Estimates for ideal, clean interfaces

- cubic Laves phase NdMg2(111) on monoclinic ZnSiO3(100): ML-estimated r2SCAN+rVV10 (remark: this method failed a lab check: work of separation) work of separation 2.51 J/m²
- hexagonal NdGa2(10-11) on MgCu2-type ZrW2(100): ML-estimated r2SCAN+rVV10 work of separation 3.61 J/m²
- Li(110)–TiSi-terminated Ti5Si3(10−11) interface: ML-estimated r2SCAN+rVV10 (remark: this method has passed no lab check, and failed one on pairs that react) work of separation 1.94 J/m²
- face-centered cubic Pt(110) on hexagonal K3P(0001): ML-estimated r2SCAN+rVV10 (remark: this method failed a lab check: work of separation) work of separation 1.63 J/m²